| formula | symmetry | case | functional | remark | result |
|---|---|---|---|---|---|
| In0.8125Ga0.1875P/Hg0.625Zn0.375S0.75Te0.25 heterojunction, pseudomorphic on In0.25Ga0.75Sb(001) | - | - | ML-HSE06 + spin-orbit coupling | this method failed a lab check | conduction-band offset (Hg0.625Zn0.375S0.75Te0.25 minus In0.8125Ga0.1875P) -0.46 eV |
| F-43m ScPtSb(110) on P-421m BaSe3(001) | - | - | ML-r2SCAN+rVV10 | this method failed a lab check | ideal work of separation 1.45 J/m² |
| Cmcm CaSO4(100) on R-3m RbLaS2(0001) | - | - | ML-r2SCAN+rVV10 with HSE06 band edges | - | valence-band offset (CaSO4 minus RbLaS2) -6.04 eV |
| Cu3RhSc4 | Pmm2, orthorhombic | - | ML-DFT-r2SCAN | - | E_form -0.43 eV per atom |
| non-crystalline Al0.48Zr0.31Hf0.21O1.76 | - | - | ML-r2SCAN with HSE06's shift | a learned potential made the glass; this method failed a lab check | estimated Tauc band gap 5.44 eV |
| bilayer TaOsTe4 | - | - | ML-r2SCAN+rVV10 | this method failed a lab check | W_sep 0.364 J/m² |
| BiCu5EuSr2Sb4 | R3, rhombohedral | (0001) slab | ML-DFT-r2SCAN | - | E_surf 0.68 J/m² |
| Si0.3125Ge0.6875/Hg0.125Zn0.875Se heterojunction, pseudomorphic on MgTe(110) | - | - | ML-HSE06 + spin-orbit coupling | this method failed a lab check | conduction-band offset (Hg0.125Zn0.875Se minus Si0.3125Ge0.6875) 0.35 eV |
| Ga2Mg4Y | Cmmm, orthorhombic | neutral vacancy on the Mg sublattice, at the Mg-rich extreme | ML-DFT-r2SCAN | - | defect formation enthalpy ΔH_f 0.91 eV |
| NbNaS6 | Cc, monoclinic | - | ML-r2SCAN+rVV10 | - | κ_L (avg., isotopically pure, 300 K, r2SCAN-BTE) 1.04 W/m·K |
| Zr3AsZn8 | R3m, rhombohedral | - | ML-DFT-r2SCAN | - | estimated E_gap 0.00 eV |
| CuY2Ge6 | Amm2, orthorhombic | - | ML-DFT-HSE06 | - | estimated E_gap 0.00 eV |
| AgKF2 | P63/mmc, hexagonal | (10-10) slab | ML-DFT-r2SCAN | - | E_vac − E_VBM 4.90 eV |
| I41/a NbO2 (100) on top of F-43m HfPdSn (110) | - | - | ML-r2SCAN+rVV10 with HSE06 band edges | - | valence-band offset (NbO2 minus HfPdSn) -0.89 eV |
| HfO2–crystalline WVN2 interface | - | - | ML-DFT-r2SCAN | a learned potential made the glass | work per unit area to separate the interface without relaxation 2.27 J/m² |
| AlScAc2O6 | R-3, rhombohedral | - | ML-DFT-r2SCAN | - | r2SCAN electronic dielectric constant 4.40 |